Surrogate-model predictions

## Au(111)/Sc-terminated ScB2(11−21) (aluminium diboride type) interface
ML-r2SCAN+rVV10 results
remark: this method has passed no lab check, and failed one on pairs that react
separation work: 2.71 J/m2

## Al5C3N(0001) grown on rhombohedral MoS2(0001)
ML-r2SCAN+rVV10 results
ideal work of separation (W_sep): 0.78 J/m2

## Fm-3m Cu(100) on Fm-3m Ac(100)
ML-r2SCAN+rVV10 results
ideal work of separation (W_sep): 2.33 J/m2

## HfN(100) grown on Nb3B2(100)
ML-r2SCAN+rVV10 results
ideal work of separation (W_sep): 3.76 J/m2

## La(001) on TiSi-ended Ti5Si3(0001) (Mn5Si3 structure)
ML-r2SCAN+rVV10 results
remark: this method has passed no lab check, and failed one on pairs that react
separation work: 2.57 J/m2

## GdGaO3(100) grown on Li2Te(110)
ML-r2SCAN+rVV10 results
ideal work of separation (W_sep): 0.54 J/m2

## P21/m ZrTe3(10-1) on I-42d ZnSnP2(110)
ML-r2SCAN+rVV10 results
remark: this method failed a lab check: work of separation
ideal work of separation (W_sep): 0.72 J/m2

## SrMg(100) grown on GaAs(110)
ML-r2SCAN+rVV10 results
remark: this method failed a lab check: work of separation
ideal work of separation (W_sep): 1.42 J/m2

## Ce(001)/TaSi2(0001) (C40 type) interface
ML-r2SCAN+rVV10 results
remark: this method has passed no lab check, and failed one on pairs that react
separation work: 3.05 J/m2

## TiTc(100) grown on CsBr(100)
ML-r2SCAN+rVV10 results
remark: this method failed a lab check: work of separation
ideal work of separation (W_sep): 0.62 J/m2

## Pt2B(10-10) grown on MnTiO3(01-12)
ML-r2SCAN+rVV10 results
remark: this method failed a lab check: work of separation
ideal work of separation (W_sep): 1.82 J/m2

## Bi12SiO20(100) grown on ZnP2(001)
ML-r2SCAN+rVV10 results
ideal work of separation (W_sep): 0.94 J/m2